Neural-network predictions for real and hypothetical materials (not simulated directly).

compound, functional, volumetric mass density [g/cm^3]
a-Ge29.8La8.9O38N23.3, an ML model of a learned potential, 4.73
a-Ga24.9Mg21.2O44.1N9.7, an ML model of a learned potential, 3.72
amorphous N90Y10 oxynitride with 9% N, an ML model of a learned potential, 3.41
amorphous germanium-selenium (54 at.% Ge and 46 at.% Se), an ML model of a learned potential, 4.67
"amorphous gallium-germanium-tellurium-selenium (8 at.% Ga, 6 at.% Ge, 56 at.% Te and 30 at.% Se)", an ML model of a learned potential, 5.17
a-Mg-Si-Ti-O (cation ratio Mg:Si:Ti = 52:44:4), an ML model of a learned potential, 2.68
"amorphous gallium-germanium-tellurium (26 at.% Ga, 35 at.% Ge and 39 at.% Te)", an ML model of a learned potential, 5.10
"amorphous arsenic-antimony-sulfur (11 at.% As, 24 at.% Sb and 65 at.% S)", an ML model of a learned potential, 3.56